Calculated results with some random noise added

rutile GeO2 [P42/mnm], Si on Ge's site next to interstitial H by approximate HSE → E_bind for Si_Ge⁰ + Hᵢ⁺¹ -> (Si_Ge-Hᵢ)⁺¹ (> 0 is attractive) 0.01 eV